Estimated by a model fitted to DFT

{"formula": "fluorite CaF2", "case": "Hf_{Ca}-V_{F} associate", "xc": "ML-estimated HSE06", "binding energy (positive if they attract) (Hf_Ca(-1) + v_F(-1) → Hf_Ca–v_F(-2)) [eV]": 0.38}
{"formula": "wurtzite AlN", "sg": "P63mc", "case": "Zr on Al's site next to interstitial Cr", "xc": "estimated HSE06", "binding energy (positive if they attract) (Zr_Al(+1) + Cr_i(+3) → Zr_Al–Cr_i(+4)) [eV]": -1.44}
{"formula": "4H-SiC", "case": "B_{Si}-N_{i} associate", "xc": "surrogate HSE06", "binding energy (positive if they attract) (Fermi level at the valence band's top) [eV]": 2.97}
{"formula": "monoclinic ZrO2", "sg": "P21/c", "case": "Fe_{Zr}-H_{i} associate", "xc": "surrogate HSE06", "binding energy (positive if they attract) (Fe_Zr(-1) + H_i(+1) → Fe_Zr–H_i(0)) [eV]": 0.51}
{"formula": "alpha-Al2O3", "sg": "R-3c", "case": "Cu_{Al}-C_{i} associate", "xc": "surrogate HSE06", "binding energy (positive if they attract) (Cu_Al(-2) + C_i(0) → Cu_Al–C_i(-2)) [eV]": 1.01}
{"formula": "monoclinic HfO2", "sg": "P21/c", "case": "F on O's site next to interstitial Cu", "xc": "ML-estimated HSE06", "binding energy (positive if they attract) (Fermi level at the host's own trapped hole's level) [eV]": -0.9}
{"formula": "anatase (TiO2)", "case": "Be_{Ti}-H_{i} associate", "xc": "ML-predicted HSE06", "binding energy (positive if they attract) (Be_Ti(-2) + H_i(+1) → Be_Ti–H_i(-1)) [eV]": 0.67}
{"formula": "α-SnO", "sg": "P4/nmm", "case": "Ga_{Sn}-Co_{i} associate", "xc": "ML-HSE06", "binding energy (positive if they attract) (between neutral defects) [eV]": 1.01}
{"formula": "HfZrO4", "sg": "Pc", "case": "La_{Hf}-Zr_{Hf} associate, an ordered alloy", "xc": "ML-predicted HSE06", "binding energy (positive if they attract) (La_Hf(-1) + Zr_Hf(0) → La_Hf–Zr_Hf(-1)) [eV]": 0.03}
{"formula": "α-Ge", "case": "Cd_{Ge}-Ni_{i} associate", "xc": "surrogate HSE06", "binding energy (positive if they attract) (Cd_Ge(-2) + Ni_i(0) → Cd_Ge–Ni_i(-2)) [eV]": 0.16}
{"formula": "zinc-blende InP", "sg": "F-43m", "case": "Fe on In's site next to N on P's site", "xc": "ML-predicted HSE06", "binding energy (positive if they attract) (Fe_In(0) + N_P(0) → Fe_In–N_P(0)) [eV]": 0.07}
{"formula": "α-GaN", "case": "Be_{Ga}-Ga_{i} associate", "xc": "ML-estimated HSE06", "binding energy (positive if they attract) (Fermi level at the conduction band's bottom) [eV]": 2.3}
{"formula": "h-BN", "sg": "P63/mmc", "case": "Cl_{N}-In_{B} associate", "xc": "estimated HSE06", "binding energy (positive if they attract) (Cl_N(+2) + In_B(0) → Cl_N–In_B(+2)) [eV]": 1.06}
{"formula": "rutile SnO2", "sg": "P42/mnm", "case": "Ge_{Sn}-Y_{Sn} associate", "xc": "ML-HSE06", "binding energy (positive if they attract) (between neutral defects) [eV]": 0.5}
{"formula": "wurtzite ZnO", "case": "C_{O}-Li_{Zn} associate", "xc": "estimated HSE06", "binding energy (positive if they attract) (between neutral defects) [eV]": 1.58}
{"formula": "α-quartz SiO2", "sg": "P3221", "case": "Li_{Si}-N_{O} associate", "xc": "ML-predicted HSE06", "binding energy (positive if they attract) (Li_Si(-1) + N_O(0) → Li_Si–N_O(-1)) [eV]": 2.65}
{"formula": "beta-Si3N4", "case": "Al_{Si}-Ga_{N} associate", "xc": "estimated HSE06", "binding energy (positive if they attract) (Al_Si(-1) + Ga_N(+1) → Al_Si–Ga_N(0)) [eV]": 0.8}
{"formula": "quartz-type GeO2", "case": "Be_{Ge}-Ga_{Ge} associate", "xc": "ML-estimated HSE06", "binding energy (positive if they attract) (Be_Ge(0) + Ga_Ge(-1) → Be_Ge–Ga_Ge(-1)) [eV]": 0.63}
{"formula": "beta-Ga2O3", "sg": "C2/m", "case": "Be_{Ga}-Nb_{Ga} associate", "xc": "ML-predicted HSE06", "binding energy (positive if they attract) (Fermi level at mid-gap) [eV]": 1.11}
{"formula": "2H-MoS2", "sg": "P63/mmc", "case": "P on S's site next to Se on S's site", "xc": "ML-estimated HSE06", "binding energy (positive if they attract) (between neutral defects) [eV]": -0.04}
{"formula": "ZnTe", "sg": "F-43m", "case": "La on Zn's site next to interstitial O", "xc": "ML-estimated HSE06", "binding energy (positive if they attract) (between neutral defects) [eV]": 0.3}
{"formula": "CuAu-type InGaAs2", "case": "Be_{Ga}-Cl_{i} associate, an ordered alloy", "xc": "ML-estimated HSE06", "binding energy (positive if they attract) (Be_Ga(-1) + Cl_i(+1) → Be_Ga–Cl_i(0)) [eV]": 0.81}
{"formula": "Si2N2O", "sg": "Cmc21", "case": "As_{O}-V_{O} associate", "xc": "surrogate HSE06", "binding energy (positive if they attract) (As_O(+1) + v_O(0) → As_O–v_O(+1)) [eV]": 1.02}
{"formula": "rhombohedral LaAlO3", "case": "C_{La}-In_{La} associate", "xc": "ML-estimated HSE06", "binding energy (positive if they attract) (C_La(+2) + In_La(0) → C_La–In_La(+2)) [eV]": 0.45}
{"formula": "diamond cubic Si", "sg": "Fd-3m", "case": "Ag_{Si}-Sn_{Si} associate", "xc": "surrogate HSE06", "binding energy (positive if they attract) (Fermi level at mid-gap) [eV]": 0.29}
{"formula": "cubic diamond (C)", "case": "Pt_{C}-Si_{C} associate", "xc": "ML-HSE06", "binding energy (positive if they attract) (Pt_C(+2) + Si_C(0) → Pt_C–Si_C(+2)) [eV]": 0.16}
{"formula": "zinc-blende AlAs", "sg": "F-43m", "case": "Ta_{Al}-W_{Al} associate", "xc": "estimated HSE06", "binding energy (positive if they attract) (Ta_Al(+2) + W_Al(+1) → Ta_Al–W_Al(+3)) [eV]": -0.43}
{"formula": "zinc-blende GaAs", "sg": "F-43m", "case": "In_{Ga}-Sr_{Ga} associate", "xc": "estimated HSE06", "binding energy (positive if they attract) (In_Ga(0) + Sr_Ga(-1) → In_Ga–Sr_Ga(-1)) [eV]": -0.03}